Rough figures, taken from calculations and perturbed at random

When the nearest-neighbour pair of Sr occupying one Hf site and Ca at a site normally held by Hf in monoclinic HfO2 is calculated with approximate HSE06 (remark: the host may rearrange around Ca_Hf–Sr_Hf(-2)), the thermodynamic charge transition level (-2/-4) from the valence band is 2.12 eV.